Machine-learning estimates, not calculations

{"formula": "face-centered cubic Pt(111)/cubic Ba3SnO(100) interface", "xc": "surrogate r2SCAN+rVV10", "ideal work of separation [J/m2]": 2.66}
{"formula": "cubic VH2(110)/cubic Laves phase LuIr2(110) interface", "xc": "surrogate r2SCAN+rVV10", "ideal work of separation [J/m2]": 3.89}
{"formula": "hexagonal AlN(10-10)/tetragonal Ga2AsP(100) [zincblende (110)] interface", "xc": "surrogate r2SCAN+rVV10", "ideal work of separation [J/m2]": 1.24}
{"formula": "tetragonal ZnGa2Te4(100)/cubic LaP(100) interface", "xc": "surrogate r2SCAN+rVV10", "ideal work of separation [J/m2]": 0.56}
{"formula": "hexagonal HfB2(10-11)/SiC(100) [F-43m] interface", "xc": "surrogate r2SCAN+rVV10", "remark": "this method failed a lab check: work of separation", "ideal work of separation [J/m2]": 4.92}
{"formula": "orthorhombic Cu2SnTe3(101)/cubic Ir(111) interface", "xc": "surrogate r2SCAN+rVV10", "ideal work of separation [J/m2]": 2.34}
{"formula": "cubic VN(100)/hexagonal Sr(10-11) interface", "xc": "surrogate r2SCAN+rVV10", "ideal work of separation [J/m2]": 1.17}
{"formula": "cubic GaSb(100)/tetragonal Ba2ZrO4(001) interface", "xc": "surrogate r2SCAN+rVV10", "ideal work of separation [J/m2]": 1.05}
{"formula": "orthorhombic Ca2Sn(100)/cubic SrSe(100) interface", "xc": "surrogate r2SCAN+rVV10", "ideal work of separation [J/m2]": 0.73}
{"formula": "orthorhombic Pt2Ge3(001)/tetragonal InGaP2(100) [zincblende (110)] interface", "xc": "surrogate r2SCAN+rVV10", "remark": "this method failed a lab check: work of separation", "ideal work of separation [J/m2]": 1.37}
{"formula": "cubic ThN(110)/B3 AlSb(100) interface", "xc": "surrogate r2SCAN+rVV10", "remark": "this method failed a lab check: work of separation", "ideal work of separation [J/m2]": 1.99}
{"formula": "trigonal Ni2In3(10-10)/rhombohedral ZnTiO3(0001) interface", "xc": "surrogate r2SCAN+rVV10", "remark": "this method failed a lab check: work of separation", "ideal work of separation [J/m2]": 1.44}
{"formula": "anosovite-type Ta3N5(001)/trigonal Cs2PtC2(10-10) interface", "xc": "surrogate r2SCAN+rVV10", "ideal work of separation [J/m2]": 0.87}
{"formula": "tetragonal MoSi2(101)/tetragonal Mo2N(001) interface", "xc": "surrogate r2SCAN+rVV10", "ideal work of separation [J/m2]": 3.27}
{"formula": "cubic ZrRh3(100)/orthorhombic CaSnO3(001) interface", "xc": "surrogate r2SCAN+rVV10", "remark": "this method failed a lab check: work of separation", "ideal work of separation [J/m2]": 2.78}
{"formula": "hexagonal Sc5Ge3(10-10)/fcc Cu(110) interface", "xc": "surrogate r2SCAN+rVV10", "ideal work of separation [J/m2]": 2.94}
{"formula": "tetragonal Hf2Si(101)/tetragonal Ba2OTe(001) interface", "xc": "surrogate r2SCAN+rVV10", "remark": "this method failed a lab check: work of separation", "ideal work of separation [J/m2]": 0.9}
{"formula": "R-3m Bi(0001) on R-3m RbErS2(0001)", "xc": "surrogate r2SCAN+rVV10", "remark": "this method failed a lab check: work of separation", "ideal work of separation [J/m2]": 0.22}
{"formula": "CsCl-type PrMg(111)/Cu3Au-type HfIr3(100) interface", "xc": "surrogate r2SCAN+rVV10", "ideal work of separation [J/m2]": 4.23}
{"formula": "trigonal HfTe2(0001)/rhombohedral RbSmO2(10-14) interface", "xc": "surrogate r2SCAN+rVV10", "remark": "this method failed a lab check: work of separation", "ideal work of separation [J/m2]": 0.48}
{"formula": "hexagonal MoC(10-11)/CrB-type NiB(110) interface", "xc": "surrogate r2SCAN+rVV10", "ideal work of separation [J/m2]": 5.15}
{"formula": "C2/m HgCdO2(010) on Fm-3m PbSe(100)", "xc": "surrogate r2SCAN+rVV10", "ideal work of separation [J/m2]": 0.79}
{"formula": "face-centered cubic Rh(110)/rhombohedral RbTbS2(10-14) interface", "xc": "surrogate r2SCAN+rVV10", "remark": "this method failed a lab check: work of separation", "ideal work of separation [J/m2]": 1.81}
{"formula": "Cmc21 Sr2Nb2O7(010) on Pnma Nd2S3(101)", "xc": "surrogate r2SCAN+rVV10", "ideal work of separation [J/m2]": 0.81}